Surrogate-model predictions

Formula	Space group	Case	Method	Result
Si2N2O	Cmc21	single P atom replacing Si immediately neighbouring Ge on the Si sublattice	surrogate HSE06	binding energy (positive if they attract) (between neutral defects) 0.67 eV
zinc-blende GaAs	-	complex of a Zr atom occupying a Ga site and a H interstitial	ML-estimated HSE06	binding energy (positive if they attract) (Fermi level at the valence band's top) -0.18 eV
α-Al2O3	R-3c	substitutional Sc on the Al sublattice beside F substituting for O	ML-HSE06	energy released by the reaction F_O(-1) + Sc_Al(-2) → F_O–Sc_Al(-3) 2.08 eV
4H-SiC	-	As_C-H_i complex	estimated HSE06	binding energy for As_C(+1) + H_i(-1) → As_C–H_i(0) 0.77 eV
wurtzite ZnO	-	single Cl atom replacing O in the first coordination shell of an interstitial Be atom	surrogate HSE06	binding energy (positive if they attract) (between neutral defects) -0.64 eV
alpha-quartz SiO2	P3221	single B atom replacing Si paired with K at a site normally held by Si at nearest-neighbour distance	ML-estimated HSE06	binding energy evaluated at the valence band's top 2.09 eV
zinc-blende GaP	-	Ge substituting for Ga in the first coordination shell of O substituting for P	ML-predicted HSE06	charge-conserving binding energy for Ge_Ga(+1) + O_P(+1) → Ge_Ga–O_P(+2) -0.38 eV
β-Ga2O3	-	Cl on O's site next to Li on Ga's site	ML-predicted HSE06	binding energy (positive if they attract) (between neutral defects) 4.23 eV
diamond cubic Si	-	Cl in place of one Si atom next to a Mn interstitial	surrogate HSE06	complex binding energy for total charge 0 1.85 eV
hexagonal La2O3	P-3m1	nearest-neighbor pair of a lithium interstitial and tellurium on the oxygen site	estimated HSE06	binding energy associated with Te_O(-2) + Li_i(-1) → Te_O–Li_i(-3) 0.42 eV
c-BAs	-	first-neighbour pair formed by a single Li interstitial and a vacant As site	ML-estimated HSE06	binding energy (positive if they attract) (v_As(-1) + Li_i(+1) → v_As–Li_i(0)) 1.72 eV
monoclinic ZrO2	-	complex of Y on the Zr site and interstitial K	surrogate HSE06	binding energy (Fermi level at mid-gap) 0.33 eV
wurtzite GaN	P63mc	Na interstitial beside an As_N substitution	ML-estimated HSE06	stabilization energy of the pair in As_N(+1) + Na_i(+1) → As_N–Na_i(+2) -0.13 eV
bixbyite In2O3	-	vacancy of O next to interstitial Li	estimated HSE06	energy gain upon v_O(+1) + Li_i(+1) → v_O–Li_i(+2) -0.36 eV
tetragonal rutile SnO2	-	Ti atom occupying a Sn site beside Nb at a Sn site	surrogate HSE06	fixed-charge binding energy (q = +1) 0.17 eV
InGaZnO4	P2/m	Mg-on-Ga substitution next to the Na-on-In substitution, an ordered alloy	surrogate HSE06	neutral-state association energy 0.49 eV
tetragonal SrTiO3	-	nearest-neighbour pair of an interstitial Co atom and the Zr_Ti substitutional defect	estimated HSE06	binding energy (positive if they attract) (between neutral defects) -0.04 eV
zinc-blende InP	F-43m	Ca_In-Fe_i complex	estimated HSE06	binding energy (positive if they attract) (between neutral defects) 1.55 eV
HfSiO4	I41/amd	Ni_Hf-Cl_i complex	ML-predicted HSE06	pair binding energy at total charge -1 2.35 eV
ceria (CeO2)	Fm-3m	substitutional Cd on the Ce sublattice paired with a V_O vacancy	surrogate HSE06	stabilization energy of the pair in Cd_Ce(0) + v_O(+2) → Cd_Ce–v_O(+2) 0.87 eV
β-Si3N4	-	extra C atom between lattice sites and substitutional Hf on the Si site on neighbouring sites	ML-HSE06	reaction energy gain for Hf_Si(0) + C_i(+1) → Hf_Si–C_i(+1) 0.58 eV
germanium	-	chlorine on the germanium site paired with zinc substituting for germanium	estimated HSE06	binding energy for Cl_Ge(+3) + Zn_Ge(-2) → Cl_Ge–Zn_Ge(+1) 2.33 eV
wurtzite AlN	P63mc	interstitial C beside a Sn atom occupying an Al site	ML-predicted HSE06	neutral binding energy 2.15 eV
Hf0.5Zr0.5O2 in hafnia's polar orthorhombic form, with Hf and Zr in alternate (001) planes	-	substitutional barium on the hafnium sublattice next to a V_O vacancy	ML-predicted HSE06	binding energy evaluated at the conduction band's bottom 0.35 eV